Estimated by a model fitted to DFT

At the estimated r2SCAN+rVV10 level, P63/mmc Ru(0001) on P-3m1 SrMg2N2(0001) (remark: this method failed a lab check: work of separation) shows a work of separation W_sep of 1.65 J/m2. According to estimated r2SCAN+rVV10, the monoclinic Nb6C5(11-1)/rock-salt PaN(111) interface has a work of separation W_sep of 4.01 J/m2. At the estimated r2SCAN+rVV10 level, the chalcopyrite ZnSnSb2(110)/trigonal TiS2(0001) interface shows a work of separation W_sep of 0.35 J/m2. According to estimated r2SCAN+rVV10, the AlB2-type YSi2(10-11)/rhombohedral La2GeI2(0001) interface (remark: this method failed a lab check: work of separation) has a work of separation W_sep of 0.33 J/m2. According to estimated r2SCAN+rVV10, Au(111) on TiAl-ended Ti3AlC(111) (antiperovskite structure) (remark: this method has passed no lab check, and failed one on pairs that react) has a work of separation W_sep of 3.47 J/m2. According to estimated r2SCAN+rVV10, the trigonal GeO2(01-11)/orthorhombic Ag2BaSnSe4(001) interface has a work of separation W_sep of 1 J/m2. At the estimated r2SCAN+rVV10 level, the orthorhombic Zr2Se(100)/cubic RuAl(110) interface shows a work of separation W_sep of 2.56 J/m2. According to estimated r2SCAN+rVV10, the monoclinic ZrS3(001)/orthorhombic ZnGeN2(010) interface has a work of separation W_sep of 0.35 J/m2. At the estimated r2SCAN+rVV10 level, P63/mmc Ti2InN(0001) on P63/mmc V2GaC(0001) shows a work of separation W_sep of 5.87 J/m2. According to estimated r2SCAN+rVV10, R-3m HgIn(10-14) on Fm-3m TiC(100) has a work of separation W_sep of 1.26 J/m2. At the estimated r2SCAN+rVV10 level, the cubic YMg(100)/cubic Nb3Pt(110) interface shows a work of separation W_sep of 3.85 J/m2. According to estimated r2SCAN+rVV10, the tetragonal Nb5Ge3(110)/cubic CoSi(110) interface has a work of separation W_sep of 4.01 J/m2.